Surrogate-model predictions

When P63/mmc Pt2B(0001) on P4/mmm Sr2Nb5O9(001) is calculated with surrogate r²SCAN+rVV10, the work of separation W_sep is 1.98 J/m^2.
When a SrCl2 (110)/KTbS2 (10-14) junction is calculated with surrogate r²SCAN+rVV10, the work of separation W_sep is 0.47 J/m^2.
We ran surrogate r²SCAN+rVV10 on a SrPd2 (110)/TiW (110) [bcc (110)] junction and found that its work of separation W_sep is 3.41 J/m^2.
We ran surrogate r²SCAN+rVV10 on an Ir4Si5 (10-1)/Zr2Se (010) junction and found that its work of separation W_sep is 3.4 J/m^2.
When Fm-3m Ca(111) on Fm-3m Fe3Al(100) is calculated with surrogate r²SCAN+rVV10, the work of separation W_sep is 2.04 J/m^2.
We ran surrogate r²SCAN+rVV10 on I4/mmm TiAl3(112) on Pna21 CdP2(010) (remark: this method failed a lab check: work of separation) and found that its work of separation W_sep is 1.36 J/m^2.
When a CrB (111)/cubic GeTe (100) junction is calculated with surrogate r²SCAN+rVV10 (remark: this method failed a lab check: work of separation), the work of separation W_sep is 1.71 J/m^2.
When a Rh (100)/Ca2PI (10-14) junction is calculated with surrogate r²SCAN+rVV10 (remark: this method failed a lab check: work of separation), the work of separation W_sep is 2.07 J/m^2.
When a La (001) coating on Ti-terminated Ti2SC (0001) is calculated with surrogate r²SCAN+rVV10 (remark: this method has passed no lab check, and failed one on pairs that react), the work of separation W_sep is 2.38 J/m^2.
We ran surrogate r²SCAN+rVV10 on an Au (111) coating on MoB (110) (remark: this method has passed no lab check, and failed one on pairs that react) and found that its work of separation W_sep is 2.6 J/m^2.
We ran surrogate r²SCAN+rVV10 on a Sb (0001) coating on N-terminated MoN (11−20) (remark: this method has passed no lab check, and failed one on pairs that react) and found that its work of separation W_sep is 0.4 J/m^2.
When a Nb3Te (110)/YPtSb (110) junction is calculated with surrogate r²SCAN+rVV10 (remark: this method failed a lab check: work of separation), the work of separation W_sep is 2.91 J/m^2.
When a Cs (110)/MgH2 (110) junction is calculated with surrogate r²SCAN+rVV10 (remark: this method failed a lab check: work of separation), the work of separation W_sep is 0.51 J/m^2.
When Pnma SrSnO3(010) on Fm-3m MgO(100) is calculated with surrogate r²SCAN+rVV10, the work of separation W_sep is 2.41 J/m^2.
We ran surrogate r²SCAN+rVV10 on a Ti (0001)/TiTc (100) junction and found that its work of separation W_sep is 5.77 J/m^2.
When a Ni3Si (111)/KSnAs (10-10) junction is calculated with surrogate r²SCAN+rVV10 (remark: this method failed a lab check: work of separation), the work of separation W_sep is 1.39 J/m^2.